# Values estimated by a neural network

Mn2In4Ba in P4_2/mnm, tetragonal by ML-DFT (r2SCAN) → ε2^inter(1.5 eV) 32.8
La2Pt3SnGa4 in P-4m2 by ML-DFT (r2SCAN) → ε2^inter(1.5 eV) 20.4